A fitted model's guesses for real and hypothetical materials:

ML-r²SCAN run on orthorhombic O4PbRbV (Pnma) finished: estimated band gap Eg = 3.71 eV